Machine-learning estimates, not calculations

{"compound": "orthorhombic SrH₂(100) on a rhombohedral RbDyO₂(101̄4) substrate", "method": "estimated r²SCAN+rVV10", "ideal work of separation [J/m2]": 0.82}
{"compound": "monoclinic Pt₃Si(110) on a perovskite LaRhO₃(110) substrate", "method": "estimated r²SCAN+rVV10", "remark": "this method failed a lab check: work of separation", "ideal work of separation [J/m2]": 2.65}